ML-r²SCAN+rVV10 predicts that V2NbBi (space group #131) has a volume of 17.1 Å³ per atom.

ML-r2SCAN predicts that ZnCr2 (space group #139) has a universal anisotropy index of 0.41.

ML-r²SCAN+rVV10 predicts that Rb2SrGeSe4 (space group P213) has a density of 4.17 g/cm³.

ML-r2SCAN gives Rb6Ti2O7 (space group #14) an isochoric specific heat at 298 K of 0.446 J/(g K).